Rough figures, taken from calculations and perturbed at random

formula & space group & system & functional & remark & result \\
\hline
ordered Hf₀.₅Zr₀.₅O₂ & Pc, No. 7 & substitutional tantalum impurity at the hafnium site next to a substitutional aluminum impurity at the zirconium site, an ordered alloy & approximate HSE06 & - & complex binding energy (positive means attraction) for Al_Zr⁻ + Ta_Hf⁻ ⇌ (Al_Zr–Ta_Hf)²⁻ -0.45 eV \\
cubic yttrium oxide & - & vacant yttrium site next to a substitutional fluorine impurity at the oxygen site & approximate HSE06 & at or just beyond a band edge in HSE06 & ε(2−/4−) − Ev 6.17 eV \\
theta-Al2O3 & C2/m & Mg on Al's site next to a vacancy of Al & approximate HSE06 & Mg_Al–v_Al can rearrange into a lower defect & ε(−/2−) − Ev 2.2 eV \\
α-gallium nitride & - & beryllium in an interstitial position next to a substitutional phosphorus impurity at the nitrogen site & approximate HSE06 & the host may rearrange around P_N–Be_i(0) & ε(2+/0) − Ev 3.06 eV \\
4H-silicon carbide & - & vacant silicon site next to a substitutional chlorine impurity at the carbon site & approximate HSE06 & v_Si(-4) may not be converged; v_Si can rearrange into a lower defect & complex binding energy (positive means attraction) for Fermi energy at the conduction band edge 5.09 eV \\
rutile germanium dioxide & - & substitutional nitrogen impurity at the oxygen site next to a substitutional aluminum impurity at the germanium site & approximate HSE06 & Al_Ge–N_O(+4) may not be converged; Al_Ge–N_O(+3) has rearranged away from the named sites & ε(4+/3+) − Ev 0.41 eV \\
beta-gallium oxide & - & substitutional silicon impurity at the gallium site next to a substitutional aluminum impurity at the gallium site & approximate HSE06 & - & complex binding energy (positive means attraction) for neutral pair from neutral constituents 0.04 eV \\
diamond cubic Si & Fd-3m & In on Si's site next to interstitial Co & approximate HSE06 & - & complex binding energy (positive means attraction) for In_Si⁻ + Coᵢ⁺ ⇌ (In_Si–Coᵢ)⁰ 0.28 eV \\
ferroelectric orthorhombic hafnium oxide & - & substitutional yttrium impurity at the hafnium site next to a substitutional nitrogen impurity at the oxygen site & approximate HSE06 & - & complex binding energy (positive means attraction) for N_O³⁺ + Y_Hf⁻ ⇌ (N_O–Y_Hf)²⁺ 0.46 eV \\
3C-gallium phosphide & - & vacant phosphorus site next to a substitutional magnesium impurity at the gallium site & approximate HSE06 & - & ε(0/−) − Ev 2.13 eV \\
B1 magnesium oxide & - & vacant magnesium site next to a substitutional gallium impurity at the magnesium site & approximate HSE06 & - & ε(+/0) − Ev -0.23 eV \\
hexagonal La2O3 & P-3m1 & Sr on La's site next to a vacancy of La & approximate HSE06 & - & complex binding energy (positive means attraction) for Sr_La⁻ + Va_La³⁻ ⇌ (Sr_La–Va_La)⁴⁻ -0.49 eV \\